crystal  symmetry  functional  predicted band gap E_g [eV]
NbRbBr₆  F-43m  ML-HSE  2.2
Ge5Te9P10Se6  Cc  ML-HSE  1.2
SrHgTe₂W₂O₁₄  P2/m  ML-HSE  3.6
Ag2PdH2  I4/mmm  ML-HSE  0.0
Cd₄GeSi₃SbN₇  P1  ML-HSE  1.6
ZnMgTe₂  R3m  ML-HSE06+D3  2.4
CuCeSrS₄  P2₁/m  ML-HSE  0.1
ThCu₂RaS₄  C2/m  ML-DD-r2SCANH with spin-orbit coupling  2.2
AuHg₂Cu₇Zn₂₁Al₁₄  Pmmm  ML-HSE  0.0
BiSrBa₃SbAt₂  Cc  ML-HSE  1.5
Mo₂AgNb₂CaO₁₂  Immm  ML-HSE  0.0
TlTiO3Cl  C2/m  ML-HSE  3.5